Compound	Functional	Interface energy [J/m²]
ScRe$_{2}$/InP(100) stack	ML-DFT (r2SCAN)	-0.11